At the ML-r2SCAN+rVV10 level, non-crystalline IZO (Zn:In = 89:11) (remark: a learned potential made the glass) shows an elastic modulus (E) of 91 GPa.
According to ML-r2SCAN+rVV10, non-crystalline arsenic-tellurium-selenium (18 at.% As, 5 at.% Te and 77 at.% Se) (remark: a learned potential made the glass) has an elastic modulus (E) of 13.2 GPa.